Surrogate-model predictions

[estimated r²SCAN+rVV10] K(100)/Ti(10-11): work of separation = 0.85 J/m²
[estimated r²SCAN+rVV10] NiAl(110)/RbErO2(0001) (remark: this method failed a lab check: work of separation): work of separation = 0.35 J/m²
[estimated r²SCAN+rVV10] I-4 Ni3P(100) on F-43m NbFeSb(110) (remark: this method failed a lab check: work of separation): work of separation = 3.17 J/m²
[estimated r²SCAN+rVV10] Ca(110)/Ca2SnO4(101) (remark: this method failed a lab check: work of separation): work of separation = 1.86 J/m²
[estimated r²SCAN+rVV10] PdTe(10-10)/K2SnCl6(100) (remark: this method failed a lab check: work of separation): work of separation = 0.19 J/m²
[estimated r²SCAN+rVV10] Nb3Se4(10-10)/In(110): work of separation = 1.28 J/m²
[estimated r²SCAN+rVV10] MgCu2(111)/ZnTe(111)A (remark: this method failed a lab check: work of separation): work of separation = 1.25 J/m²
[estimated r²SCAN+rVV10] Mg(10-11)/NbIr(101): work of separation = 2.71 J/m²
[estimated r²SCAN+rVV10] P4/mmm NbIr(101) on Fm-3m ScS(100): work of separation = 2.05 J/m²
[estimated r²SCAN+rVV10] Pm-3m TiRu(110) on Pm-3m TaIr3(100): work of separation = 5.44 J/m²
[estimated r²SCAN+rVV10] Zr2InN(0001)/AlGa3N4(010) [wurtzite (11-20)] (remark: this method failed a lab check: work of separation): work of separation = 3.42 J/m²
[estimated r²SCAN+rVV10] TiAl(110)/KMgF3(110) (remark: this method failed a lab check: work of separation): work of separation = 0.85 J/m²